Calculated results with some random noise added

Crystal; Symmetry; System; Theory; Remark; Result
2H-AlN; -; C on N's site next to Li on Al's site; approximate HSE06; C_N–Li_Al can rearrange into a lower defect; transition level below conduction band (-2/-3) 1.82 eV
HfZrO4; Pc; Ga on Hf's site next to Y on Hf's site, an ordered alloy; approximate HSE06; "some electrons of Ga_Hf–Y_Hf(-4) may be the host's own; the host may rearrange around Ga_Hf–Y_Hf(-4)"; CBM-referenced depth of ε(-2/-4) 0.21 eV
4H-SiC; -; Cl_C-N_C pair; approximate HSE06; -; +1/0 transition level relative to the CBM (downward) 0.68 eV
InGaZnO4; P2/m; complex of N substituting for O and Sn substituting for Ga, an ordered alloy; approximate HSE06; the host may rearrange around N_O–Sn_Ga(+3); depth of the +3/+1 level below the CBM 2.09 eV
bixbyite In2O3; Ia-3; Hf_In-V_In pair; approximate HSE06; the host may rearrange around Hf_In–v_In(+1); +1/-2 thermodynamic level below the CBM 1.27 eV
monoclinic HfO2; -; complex of Sn replacing a Hf atom and Sn substituting for Hf; approximate HSE06; "some electrons of Sn_Hf–Sn_Hf(-4) may be the host's own; the host may rearrange around Sn_Hf–Sn_Hf(-4)"; E_C − ε(-2/-4) 0.27 eV
diamond cubic Si; -; S occupying one Si site and the F_i defect on neighbouring sites; approximate HSE06; -; energy of the +1/0 transition below the conduction band bottom 0.23 eV
α-quartz SiO2; -; single B atom replacing Si next to the N-on-O substitution; approximate HSE06; "B_Si–N_O(+2) has rearranged away from the named sites; the host may rearrange around B_Si–N_O(+2)"; depth of the +2/+1 level below the CBM 8.14 eV
zinc-blende GaAs; -; N in place of one As atom next to a missing As atom; approximate HSE06; "N_As–v_As(-3) can rearrange into a lower defect; N_As–v_As can rearrange into a lower defect; at or just beyond a band edge in HSE06"; -1/-3 level below the conduction band minimum -0.44 eV
α-Al2O3; -; Si_Al substitutional defect as a nearest neighbour of Ti occupying one Al site; approximate HSE06; -; charge transition level (-3/-4) below the conduction band minimum 0.33 eV